Rough figures, taken from calculations and perturbed at random

wurtzite GaN (P63mc), C on N's site next to Mg on Ga's site | approximate HSE06 | (2+/-) CTL below the CBM: 2.44 eV